Estimates for ideal, clean interfaces

At the ML-estimated r²SCAN+rVV10 level, Mg (0001)/Cu₂HgSiTe₄ (001) (remark: this method failed a lab check: work of separation) shows a work of separation of 0.69 J/m².
According to ML-estimated r²SCAN+rVV10, Cu (111)/Ag₂BaS₂ (0001) (remark: this method failed a lab check: work of separation) has a work of separation of 1.36 J/m².
At the ML-estimated r²SCAN+rVV10 level, Cd (0001)/YH₂ (111) shows a work of separation of 1.18 J/m².
According to ML-estimated r²SCAN+rVV10, Ti (0001) deposited on anti-anatase-structured Mo₂N (101) (remark: this method has passed no lab check, and failed one on pairs that react) has a work of separation of 5.63 J/m².
At the ML-estimated r²SCAN+rVV10 level, InBr (010)/ZnSb (001) shows a work of separation of 0.31 J/m².
At the ML-estimated r²SCAN+rVV10 level, V₃Sn (110)/Mg (0001) shows a work of separation of 2.6 J/m².
At the ML-estimated r²SCAN+rVV10 level, Ge (110)/AlAs (110) shows a work of separation of 2.1 J/m².
According to ML-estimated r²SCAN+rVV10, LaPt₂ (110)/Sc₂Se₃ (001) (remark: this method failed a lab check: work of separation) has a work of separation of 1.45 J/m².
At the ML-estimated r²SCAN+rVV10 level, PbTi₃O₇ (001)/hexagonal ZnS (0001)B shows a work of separation of 0.67 J/m².
According to ML-estimated r²SCAN+rVV10, TiAl₃ (112)/MoC (11-20) has a work of separation of 4.26 J/m².
According to ML-estimated r²SCAN+rVV10, La (111) deposited on B-terminated aluminium diboride-structured AlB₂ (0001) (remark: this method has passed no lab check, and failed one on pairs that react) has a work of separation of 3.74 J/m².
At the ML-estimated r²SCAN+rVV10 level, P4/mmm MnAl(001) on Fm-3m Rb2Se(111) (remark: this method failed a lab check: work of separation) shows a work of separation of 0.27 J/m².